ML estimates for known or invented materials

ML-r²SCAN run on Sc₃Cu₈Zn in R3m finished: plasma frequency = 3.5 eV